Rough figures, taken from calculations and perturbed at random

{"compound": "monoclinic HfO2", "space_group": "P2_1/c", "system": "Nb_Hf–V_O complex", "method": "approximate HSE06 hybrid DFT", "binding energy (positive = bound) for (Nb_Hf–V_O)^1+ formed from Nb_Hf^0 + V_O^1+ [eV]": 0.65}
{"compound": "4H-SiC", "system": "As_Si–C_i complex", "method": "approximate HSE06 hybrid DFT", "(0/1-) charge transition level below the CBM [eV]": 1.02}